Surrogate-model predictions

formula	case	theory	remark	transition level (0/+2) above Ev [eV]
4H-silicon carbide	substitutional fluorine impurity at the carbon site complexed with a substitutional fluorine impurity at the carbon site	ML-estimated HSE06 hybrid DFT	shallow levels aren't counted	2.15